## AcCsSeS (space group R3m, No. 160)
ML-r2SCAN+rVV10 results
single-crystal elastic constant C13: 22 GPa

## Zn₁₂NbHf₃ (space group C222₁, No. 20)
ML-r2SCAN meta-GGA results
single-crystal elastic constant C13: 83 GPa

## C₁₂H₁₄O₄Cd (space group Cc, No. 9)
ML-r2SCAN+rVV10 results
single-crystal elastic constant C13: 13 GPa

## Ho2Rh2Ta (space group Immm)
ML-r2SCAN meta-GGA results
single-crystal elastic constant C13: 101 GPa

## Mg4ZnTe5 (space group R3m)
ML-r2SCAN+rVV10 results
single-crystal elastic constant C13: 25 GPa

## YZnSn2 (space group P4/nmm)
ML-r2SCAN meta-GGA results
single-crystal elastic constant C13: 46 GPa

## WTa₃Se₂S₆ (space group Imm2, No. 44)
ML-r2SCAN+rVV10 results
single-crystal elastic constant C13: 12 GPa

## Os₇H₇CaNO₆ (space group C2/c, No. 15)
ML-r2SCAN+rVV10 results
single-crystal elastic constant C13: 103 GPa

## WPdCuO₆ (space group C2/c, No. 15)
ML-r2SCAN meta-GGA results
single-crystal elastic constant C13: 95 GPa

## FeIrLaC₂ (space group I4̄m2, No. 119)
ML-r2SCAN meta-GGA results
single-crystal elastic constant C13: 99 GPa

## Pt₂PdMg (space group P4/mmm, No. 123)
ML-r2SCAN meta-GGA results
single-crystal elastic constant C13: 157 GPa

## Nb₅S₄ (space group I4/m, No. 87)
ML-r2SCAN meta-GGA results
single-crystal elastic constant C13: 95 GPa

## Mg4AlZn6CuAu6 (space group Cmce)
ML-r2SCAN meta-GGA results
single-crystal elastic constant C13: 80 GPa

## Pu5AgS8 (space group C2)
ML-r2SCAN meta-GGA results
single-crystal elastic constant C13: 45 GPa

## Zr₃RhO₂Al₃ (space group P6̄2m, No. 189)
ML-r2SCAN meta-GGA results
single-crystal elastic constant C13: 132 GPa

## CuRb₅Si₂As₄ (space group P6₃/mmc, No. 194)
ML-r2SCAN+rVV10 results
single-crystal elastic constant C13: 11 GPa

## CoCaCs₂F₆ (space group C2/m, No. 12)
ML-r2SCAN+U results
single-crystal elastic constant C13: 36 GPa

## AlCu₂ (space group R3m, No. 160)
ML-r2SCAN meta-GGA results
single-crystal elastic constant C13: 79 GPa

## Ga₆Mg₅Sc (space group Cmmm, No. 65)
ML-r2SCAN meta-GGA results
single-crystal elastic constant C13: 46 GPa

## GaLi₂Ba₂ (space group C2/c, No. 15)
ML-r2SCAN meta-GGA results
single-crystal elastic constant C13: 7 GPa

## Te₅H₉N₂O₈In (space group C222₁, No. 20)
ML-r2SCAN+rVV10 results
single-crystal elastic constant C13: 20 GPa

## WLaCa₂ (space group Cmcm, No. 63)
ML-r2SCAN meta-GGA results
single-crystal elastic constant C13: 20 GPa

## ordered MgIn₁.₅Ga₀.₅ (space group C2/m, No. 12)
ML-r2SCAN meta-GGA results
single-crystal elastic constant C13: 37 GPa

## Ta4N (space group C2/c)
ML-r2SCAN meta-GGA results
single-crystal elastic constant C13: 184 GPa

## Ir₂Na₃LiS₆ (space group C2/m, No. 12)
ML-r2SCAN meta-GGA results
single-crystal elastic constant C13: 35 GPa

## SnAlAg (space group P6₃/mmc, No. 194)
ML-r2SCAN meta-GGA results
single-crystal elastic constant C13: 53 GPa

## AlZn₂Rh₃ (space group P3̄m1, No. 164)
ML-r2SCAN meta-GGA results
single-crystal elastic constant C13: 122 GPa

## Nb₃Ca₂TlO₁₀ (space group P4/mmm, No. 123)
ML-r2SCAN meta-GGA results
single-crystal elastic constant C13: 43 GPa

## Ti2W (space group C2/c)
ML-r2SCAN meta-GGA results
single-crystal elastic constant C13: 123 GPa

## Sc₁₈Sn₂As₅P₆Rh₂ (space group Cmcm, No. 63)
ML-r2SCAN meta-GGA results
single-crystal elastic constant C13: 56 GPa

## Ni₉MnVPt (space group P4₂/mmc, No. 131)
ML-r2SCAN meta-GGA results
single-crystal elastic constant C13: 175 GPa

## RhBa₃N₃ (space group P6₃/m, No. 176)
ML-r2SCAN meta-GGA results
single-crystal elastic constant C13: 33 GPa